Estimates for ideal, clean interfaces

Compound & Method & Remark & Work of separation (WoS) [J/m^2] \\
\hline
film of Ni₂In₃ (101̄0) [P3̄m1] on FeNi₃ (100) [Pm3̄m] & ML-predicted r2SCAN+rVV10 & - & 3.5 \\
film of YB₁₂ (100) [Fm3̄m] on Nb₃Pt (100) [Pm3̄n] & ML-predicted r2SCAN+rVV10 & - & 5.76 \\
Pm-3m ZrRu(110) on Ia-3 In2O3(110) & ML-predicted r2SCAN+rVV10 & this method failed a lab check: work of separation & 3.27 \\
film of W (110) [Im3̄m] on RbCaF₃ (100) [Pm3̄m] & ML-predicted r2SCAN+rVV10 & this method failed a lab check: work of separation & 0.59 \\
film of Cu₂SnTe₃ (010) [Imm2] on RbF (100) [Fm3̄m] & ML-predicted r2SCAN+rVV10 & this method failed a lab check: work of separation & 0.19 \\
P-6m2 WC(11-20) on P63/mmc CuAlO2(11-20) & ML-predicted r2SCAN+rVV10 & this method failed a lab check: work of separation & 2.53 \\
film of Ir₄Si₅ (001) [P2₁/m] on Tb (101̄0) [P6₃/mmc] & ML-predicted r2SCAN+rVV10 & - & 4.05 \\
P-6m2 TaN(11-20) on Pnma NiSi(001) & ML-predicted r2SCAN+rVV10 & - & 3.93 \\
film of IrO₂ (101) [P4₂/mnm] on CoSn₂ (110) [I4/mcm] & ML-predicted r2SCAN+rVV10 & - & 2.39 \\
film of Co₂MnGe (110) [Fm3̄m] on CoCr₂O₄ (110) [Fd3̄m] & ML-predicted r2SCAN+rVV10 & this method failed a lab check: work of separation & 2.09 \\
film of KMgF₃ (100) [Pm3̄m] on PbS (100) [Fm3̄m] & ML-predicted r2SCAN+rVV10 & - & 0.41 \\
film of MnPt (101) [P4/mmm] on LiPd (0001) [P6̄m2] & ML-predicted r2SCAN+rVV10 & - & 3.45 \\
film of TaP (103) [I4₁md] on CuAl₂ (211) [I4/mcm] & ML-predicted r2SCAN+rVV10 & - & 2.13 \\
film of TiN (100) [Fm3̄m] on Ga₄GeO₈ (201̄) [C2/m] & ML-predicted r2SCAN+rVV10 & this method failed a lab check: work of separation & 1.02 \\
film of Nb₂GaC (0001) [P6₃/mmc] on Mg (101̄1) [P6₃/mmc] & ML-predicted r2SCAN+rVV10 & - & 3.07 \\
film of RhSi (100) [P2₁3] on K₂PdCl₆ (100) [Fm3̄m] & ML-predicted r2SCAN+rVV10 & this method failed a lab check: work of separation & 0.96 \\